Estimates, from a fitted model

For each compound: ML-estimated static dielectric constant; ML-estimated atomic volume Ω [Å^3]; ML-estimated bulk modulus [GPa]
TbTiNbO6, 28.3, 12.17, 151
LiBiH4O4, 13.6, 10.34, 30.5
Rb2Cr2Ag2PtO10, 8.5, 15.80, 45.7
P21/c CaGd2PdO6, 18.0, 12.73, 148
Fe2Mo4WSe2O18, 10.5, 14.62, 59
Ba2Ta0.2Nb0.8InLa0.036O6.05, 30.3, 14.32, 148
Ba2YbTa0.5Nb0.5Ce0.018O6.04, 32.3, 14.79, 136
Pmmn AlBrO, 6.6, 17.83, 41.8